Machine-learning estimates, not calculations

4H-silicon carbide, Si antisite on the C site neighboring Nb replacing C (SiC–NbC); estimated HSE06; binding energy of the complex ((Nb_C–Si_C)[+3] formed from Nb_C[+2] + Si_C[+1], positive if bound): 0.25 eV
o-hafnia [Pca21, No. 29], interstitial Cr atom neighboring C replacing O (Cr_i–C_O); surrogate HSE06; binding energy of the complex ((C_O–Cr_i)[-1] formed from C_O[-2] + Cr_i[+1], positive if bound): 1.48 eV
beta-Si3N4 [P63/m], Ba on Si's site next to Mg on Si's site; surrogate HSE06; binding energy of the complex ((Ba_Si–Mg_Si)[+2] formed from Ba_Si[+2] + Mg_Si[0], positive if bound): 2.21 eV
wurtzite GaN [P63mc], Re on Ga's site next to a vacancy of Ga; ML-predicted HSE06; binding energy of the complex ((Re_Ga–V_Ga)[+2] formed from Re_Ga[+2] + V_Ga[0], positive if bound): 1.51 eV
rutile germania [P42/mnm, No. 136], Sc replacing Ge neighboring As replacing Ge (ScGe–AsGe); estimated HSE06; binding energy of the complex (Fermi energy at mid-gap, positive if bound): 0.6 eV
monoclinic ZrO2 [P21/c], F on O's site next to interstitial O; ML-predicted HSE06; binding energy of the complex (Fermi energy at the conduction band edge, positive if bound): 0.98 eV
theta-aluminum oxide, Li replacing Al neighboring Ge replacing Al (LiAl–GeAl); ML-HSE06; binding energy of the complex ((Ge_Al–Li_Al)[0] formed from Ge_Al[+1] + Li_Al[-1], positive if bound): 0.68 eV
alpha-quartz silica, Sc replacing Si neighboring B replacing Si (ScSi–BSi); ML-predicted HSE06; binding energy of the complex (Fermi energy at the conduction band edge, positive if bound): -0.81 eV
diamond-cubic germanium [Fd-3m, No. 227], substitutional Te atom neighboring a substitutional Bi atom (TeGe–BiGe); surrogate HSE06; binding energy of the complex ((Bi_Ge–Te_Ge)[+3] formed from Bi_Ge[+1] + Te_Ge[+2], positive if bound): -0.69 eV
ordered Hf0.5Zr0.5O2 [Pc, No. 7], Ti replacing Hf neighboring Cd replacing Zr (TiHf–CdZr), atomically ordered alloy; surrogate HSE06; binding energy of the complex ((Cd_Zr–Ti_Hf)[+1] formed from Cd_Zr[0] + Ti_Hf[+1], positive if bound): 0.46 eV
copper(I) oxide [Pn-3m, No. 224], interstitial Li atom neighboring Mg replacing Cu (Li_i–Mg_Cu); ML-HSE06; binding energy of the complex (neutral defects, positive if bound): 0.72 eV
beta-gallium(III) oxide [C2/m, No. 12], Ca replacing Ga neighboring Ba replacing Ga (CaGa–BaGa); ML-HSE06; binding energy of the complex ((Ba_Ga–Ca_Ga)[-2] formed from Ba_Ga[-1] + Ca_Ga[-1], positive if bound): -0.17 eV
wurtzite aluminum nitride, Na replacing Al neighboring Be replacing Al (NaAl–BeAl); surrogate HSE06; binding energy of the complex ((Be_Al–Na_Al)[0] formed from Be_Al[0] + Na_Al[0], positive if bound): 0.83 eV
c-silicon, interstitial C atom neighboring a substitutional Ru atom (C_i–Ru_Si); estimated HSE06; binding energy of the complex ((Ru_Si–C_i)[-1] formed from Ru_Si[0] + C_i[-1], positive if bound): 1.75 eV
h-boron nitride, W replacing B neighboring a B antisite on the N site (WB–BN); ML-HSE06; binding energy of the complex ((B_N–W_B)[-1] formed from B_N[-1] + W_B[0], positive if bound): 3.8 eV